About these data: all values are estimated by a machine-learned model of the named method and are neither calculated nor measured. Some random noise has been added.

The work of separation (relaxed, with the impurity staying on whichever surface gives the lower energy) that ML-r2SCAN+rVV10 assigns to TiAl(101) on polar orthorhombic hafnia-type HfO2(110) with F at 0.15 monolayer coverage trapped beneath the film (remark: this method failed a lab check: a work of adhesion's change between two substrates) is 1.47 J/m2.
Within the ML-r2SCAN+rVV10 approximation, the relaxed separation energy per unit area for the Cd(0001)/B-ended ZrB2(0001) (aluminium diboride structure) stack with H at an areal density of 13.5 nm^-2 between the layers (remark: this method has passed no lab check, and failed one on pairs that react) takes the value 0.2 J/m2.
ML-r2SCAN+rVV10 puts the relaxed work of separation for the Os(0001)/TaN(10-11) (ε-TaN structure) interface with O at 0.53 monolayer coverage (remark: this method has passed no lab check, and failed one on pairs that react) at about 1.43 J/m².
Evaluating the relaxed separation work (lower of the values for leaving the impurity on the film or on the substrate) for the Ir(111)/CaWO4(001) (scheelite structure) junction incorporating C at 6.1 atoms per nm² (remark: not checked against measurements) with ML-r2SCAN gives 0.1 J/m².
Turning to Bi(0001) on matlockite-type BiOCl(001) with 12.4 O atoms per square nanometre where the two meet (remark: this method failed a lab check: a work of adhesion's change between two substrates), the ML-r2SCAN+rVV10 interfacial work of separation amounts to about 0.4 J/m2.
If you need the work of separation after relaxation for NiAl(110) in contact with N-ended ε-TaN-type TaN(11-21) across an interface containing 7.1e14 Al atoms per square centimetre (remark: this method has passed no lab check, and failed one on pairs that react), ML-r2SCAN+rVV10 gives about 2.74 J/m2.
With ML-r2SCAN, the relaxed adhesion energy (work per area to split the interface, minimized over which surface keeps the impurity) for the W(110)/TiN(110) (rock salt structure) interface with Cl at an areal density of 11.2 nm^-2 (remark: not checked against measurements) is 2.0 J/m².
Question: For Ca(001) on WC-ended W2C(110) (ζ-Fe2N structure) with an amount of S equivalent to 1.25 ML trapped beneath the film (remark: this method has passed no lab check, and failed one on pairs that react), what is the work of separation (relaxed separated slabs minus the joined interface, per unit area, with the impurity on its preferred side) in ML-r2SCAN+rVV10? Answer: 1.6 J/m².
The entry for a layer of In(101) on a substrate of BaF2(111) (fluorite structure) with 9.1 atoms of S per square nanometre sandwiched between them (remark: this method failed a lab check: a work of adhesion's change between two substrates) records the ML-r2SCAN+rVV10 work of separation (relaxed separated slabs minus the joined interface, per unit area, with the impurity on its preferred side) as 0.4 J/m².
Q: What is the ML-r2SCAN film-substrate work of separation (including relaxation, with the impurity remaining on the surface where it is more stable) for Nb2O5(111) (B-type pentoxide structure) coated with Os(0001), with Cl at a coverage of 3/4 ML at the boundary (remark: not checked against measurements)? A: about 0.13 J/m².
